Machine-learning estimates, not calculations

surrogate r²SCAN+rVV10 predicts that Fm-3m Ir(100) on P-6m2 LiPd(10-11) has a work of separation of 3.82 J m-2. surrogate r²SCAN+rVV10 predicts that layered hexagonal MgMoN2(10-10) with a cubic TbHg(110) overlayer (remark: this method failed a lab check: work of separation) has a work of separation of 2.06 J m-2. surrogate r²SCAN+rVV10 predicts that trigonal Sb2Te(0001) with a fcc Cu(100) overlayer has a work of separation of 1.37 J m-2. surrogate r²SCAN+rVV10 gives tetragonal CaHI(001) with a cubic Rb2Se(111) overlayer a work of separation of 0.16 J m-2. surrogate r²SCAN+rVV10 gives bct In(110) with a hexagonal NbSe2(0001) overlayer a work of separation of 0.77 J m-2. surrogate r²SCAN+rVV10 predicts that triclinic HfZrO4(101) [baddeleyite (-101)] with a cubic TmAu(100) overlayer (remark: this method failed a lab check: work of separation) has a work of separation of 2.25 J m-2. surrogate r²SCAN+rVV10 gives P4/mmm TiAl(101) on Cmc21 BaZnF4(110) (remark: this method failed a lab check: work of separation) a work of separation of 1.38 J m-2. surrogate r²SCAN+rVV10 gives rhombohedral RbPrSe2(10-11) with an orthorhombic NiGe(011) overlayer (remark: this method failed a lab check: work of separation) a work of separation of 0.65 J m-2. surrogate r²SCAN+rVV10 gives tetragonal Co2B(101) with a fcc Cu(100) overlayer a work of separation of 3.73 J m-2. surrogate r²SCAN+rVV10 predicts that Fd-3m YPt2(111) on P63mc GaN(10-10) (remark: this method failed a lab check: work of separation) has a work of separation of 2.5 J m-2. surrogate r²SCAN+rVV10 predicts that P63/mmc VP(10-10) on Immm Na2PtO2(010) (remark: this method failed a lab check: work of separation) has a work of separation of 0.97 J m-2. surrogate r²SCAN+rVV10 predicts that P63/mmc Mg(10-11) on Fm-3m KH(100) (remark: this method failed a lab check: work of separation) has a work of separation of 0.41 J m-2. surrogate r²SCAN+rVV10 gives α-Co2Si(101) with a H-phase Ti2AlN(10-10) overlayer a work of separation of 2.73 J m-2. surrogate r²SCAN+rVV10 predicts that Pm-3m HoTl(110) on Fm-3m Mg2Sn(111) (remark: this method failed a lab check: work of separation) has a work of separation of 1.21 J m-2. surrogate r²SCAN+rVV10 predicts that R-3m Cs2O(10-14) on P-4m2 CdZnTe2(001) [zincblende (100)] has a work of separation of 0.39 J m-2. surrogate r²SCAN+rVV10 gives cubic ScPt3(100) with an orthorhombic YGe3(010) overlayer a work of separation of 4.03 J m-2. surrogate r²SCAN+rVV10 gives cubic ScPdSb(110) with a cubic Sr3SnO(110) overlayer (remark: this method failed a lab check: work of separation) a work of separation of 1.03 J m-2. surrogate r²SCAN+rVV10 gives cubic RhSi(110) with a cubic ZrIr3(100) overlayer a work of separation of 4.61 J m-2. surrogate r²SCAN+rVV10 gives rhombohedral Bi(0001) with a tetragonal Ti5Si4(100) overlayer a work of separation of 1.42 J m-2. surrogate r²SCAN+rVV10 gives trigonal AlPO4(0001) with a cubic ThN(111) overlayer (remark: this method failed a lab check: work of separation) a work of separation of 2.5 J m-2. surrogate r²SCAN+rVV10 predicts that B1 KF(100) with a monoclinic TaSb2(10-1) overlayer (remark: this method failed a lab check: work of separation) has a work of separation of 0.22 J m-2. surrogate r²SCAN+rVV10 gives orthorhombic InS(100) with a TiSi2(111) (Fddd) overlayer (remark: this method failed a lab check: work of separation) a work of separation of 0.6 J m-2. surrogate r²SCAN+rVV10 predicts that cubic MgAl2O4(100) with a NaCl-type LiH(100) overlayer has a work of separation of 1.17 J m-2. surrogate r²SCAN+rVV10 gives TiB(101) covered by Cu(111) (remark: this method has passed no lab check, and failed one on pairs that react) a work of separation of 3.07 J m-2.